Surrogate-model predictions

crystal; functional; remark; work of separation [J/m²]
R-3 CaPdF6(11-20) on C2 BaTi2O5(001); surrogate r²SCAN+rVV10; -; 0.8
P6_3/mmc Zr (0001) grown on Pm-3m LiTl (111); surrogate r²SCAN+rVV10; -; 2.1
P6_3/mmc Ru (0001) grown on Fm-3m Rb2O (111); surrogate r²SCAN+rVV10; this method failed a lab check: work of separation; 0.7
I-42d ZnGeP2 (110) grown on P-3m1 La2O3 (0001); surrogate r²SCAN+rVV10; -; 0.8
Pmn21 WTe2(001) on I4/mmm Ca4Sb2O(001); surrogate r²SCAN+rVV10; this method failed a lab check: work of separation; 0.4
fluorite-structured SrF2 (110)–TiAl (101) interface; surrogate r²SCAN+rVV10; this method failed a lab check: a work of adhesion's change between two substrates; 0.7
Fm-3m AcH2 (111) grown on F-43m InP (110); surrogate r²SCAN+rVV10; this method failed a lab check: work of separation; 1.2
P6_3/mmc Ti (10-10) grown on P4/mbm KAlF4 (001); surrogate r²SCAN+rVV10; this method failed a lab check: work of separation; 0.4
I4/mcm AgAuF4 (100) grown on R-3m NaN3 (01-12); surrogate r²SCAN+rVV10; -; 0.6
Pa-3 PdSb2(110) on I41/amd MoB(001); surrogate r²SCAN+rVV10; -; 2.4
P6_3/mmc Zr (0001) grown on P6_3/mmc PtSn (10-11); surrogate r²SCAN+rVV10; -; 3.7
Pm-3m MgPd (110) grown on Fm-3m ZrN (100); surrogate r²SCAN+rVV10; -; 1.8
Fm-3m Cu (100) grown on C2/m TaAs2 (20-1); surrogate r²SCAN+rVV10; -; 2.4
I4/mcm Ta5Ge3 (110) grown on Pm-3m ScAl3 (111); surrogate r²SCAN+rVV10; -; 3.4
Fd-3m YRh2(110) on P63mc Ru7B3(11-20); surrogate r²SCAN+rVV10; -; 4.5
Im-3m W(110) on Pm-3m Sr3BiN(110); surrogate r²SCAN+rVV10; this method failed a lab check: work of separation; 1
Fm-3m Ag (100) grown on I-42d AgAlS2 (101); surrogate r²SCAN+rVV10; this method failed a lab check: work of separation; 1.2
I4/mmm Y2BiO2 (001) grown on Fm-3m ErAs (100); surrogate r²SCAN+rVV10; -; 1.7
R-3m RbTmO2 (0001) grown on R-3m RbTmS2 (0001); surrogate r²SCAN+rVV10; -; 0.6
Fm-3m Pt (100) grown on Pm-3m PrCd (111); surrogate r²SCAN+rVV10; -; 4.3
orthorhombic perovskite-structured CaZrO3 (001)–Cd (0001) interface; surrogate r²SCAN+rVV10; this method failed a lab check: a work of adhesion's change between two substrates; 0.6
Y-terminated aluminium diboride-structured YB2 (0001)–Ir (001) interface; surrogate r²SCAN+rVV10; this method has passed no lab check, and failed one on pairs that react; 5.3
R-3m PtCoO2 (01-12) grown on P6_3/mmc Ti2AlC (0001); surrogate r²SCAN+rVV10; -; 5.1
Fd-3m Ca2Ta2O7(110) on Fm-3m Rb2TeCl6(110); surrogate r²SCAN+rVV10; -; 0.5